formula & space group & system & functional & remark & result \\
\hline
In₂Cu₅Ba & #71 & - & ML-r2SCAN & - & ΔE_f -0.04 eV/atom \\
film of Zn on a-HfO₂, interfacial oxygen 2 nm⁻² & - & - & ML-r2SCAN & a learned potential made the glass & unrelaxed work of adhesion 2.01 J/m² \\
SiSe₂ (010) with a LaCuOSe (102) overlayer & - & - & ML-r2SCAN+rVV10 & this method failed a lab check & work of separation per unit area 0.35 J/m² \\
Sm₄InN₅ & #44 & Sm–In antisite pair, charge: 0 & ML-r2SCAN+rVV10 & - & site-exchange energy for two neighboring atoms 0.98 eV \\